Estimated by a model fitted to DFT

{"formula": "MgCu2-type ScNi2(100)/hexagonal Nb3Se4(10-10) stack", "xc": "ML-predicted r²SCAN+rVV10", "work of interfacial separation [J m-2]": 2.24}
{"formula": "tetragonal Ir3Si(001)/cubic Ta3Al2C(100) stack", "xc": "ML-predicted r²SCAN+rVV10", "work of interfacial separation [J m-2]": 6.1}
{"formula": "cubic PdCu3(100)/tetragonal CuAu(101) stack", "xc": "ML-predicted r²SCAN+rVV10", "work of interfacial separation [J m-2]": 3.06}
{"formula": "Sr(001) on TiAl-ended Ti3AlC(111) (antiperovskite structure)", "xc": "ML-predicted r²SCAN+rVV10", "remark": "this method has passed no lab check, and failed one on pairs that react", "work of separation (WoS) [J m-2]": 1.68}
{"formula": "monoclinic BaBiO3(111)/trigonal SrMg2N2(0001) stack", "xc": "ML-predicted r²SCAN+rVV10", "work of interfacial separation [J m-2]": 1.25}
{"formula": "trigonal V6C5(0001)/cubic ScPt3(111) stack", "xc": "ML-predicted r²SCAN+rVV10", "work of interfacial separation [J m-2]": 4.63}
{"formula": "Fm-3m La(100) on P-6m2 MoP(10-10)", "xc": "ML-predicted r²SCAN+rVV10", "work of interfacial separation [J m-2]": 3.58}
{"formula": "hexagonal Ru(10-10)/monoclinic TiO(201) stack", "xc": "ML-predicted r²SCAN+rVV10", "work of interfacial separation [J m-2]": 4.13}